Estimates for ideal, clean interfaces

Crystal, Theory, Remark, Ideal work of separation [J m-2]
NbC(100) (Fm-3m)/SiO2(001) (P4_12_12), surrogate r2SCAN+rVV10, this method failed a lab check: work of separation, 1.42
MgPd(100) (Pm-3m)/NaI(100) (Fm-3m), surrogate r2SCAN+rVV10, this method failed a lab check: work of separation, 0.85
K(110) (Im-3m)/PbS(110) (Fm-3m), surrogate r2SCAN+rVV10, this method failed a lab check: work of separation, 0.78
Rh(111) on V-ended SrVO3(001) (cubic perovskite structure), surrogate r2SCAN+rVV10, "this method has passed no lab check, and failed one on pairs that react", 1.85
Zn(0001) (P6_3/mmc)/SrHg(100) (Pm-3m), surrogate r2SCAN+rVV10, -, 1.48
Cd(0001)/RuO2(101), surrogate r2SCAN+rVV10, "this method has passed no lab check, and failed one on pairs that react", 1.14
P4/mmm NbIr(100) on P-6m2 WN(0001), surrogate r2SCAN+rVV10, -, 6.09
YSi(111) (Cmcm)/AgTaF6(110) (P4_2/mcm), surrogate r2SCAN+rVV10, this method failed a lab check: work of separation, 1.25